Approximate values from a learned model (not first-principles results)

| Formula | Symmetry | System | Method | Remark | Result |
|---|---|---|---|---|---|
| a-ZrO2 with a crystalline Os3Tc overlayer, with 4.5 O/nm² at the interface | - | - | ML-DFT-r2SCAN | a learned potential made the glass | unrelaxed W_sep 2.11 J m⁻² |
| MnInZrF7(110) surface | Cmcm, No. 63 | from the bulk band edges | ML-DFT-HSE06 | - | VBM depth below vacuum 6.97 eV |
| AlCr(BO3)2 | R-3, No. 148 | - | ML-r2SCAN+U | - | formation enthalpy -2.80 eV per atom |
| Pm-3m NiAl(110) on 4H SiC(11-20) | - | - | ML-r2SCAN+rVV10 with HSE06 band edges | this method failed a lab check | n-type SBH 1.59 eV |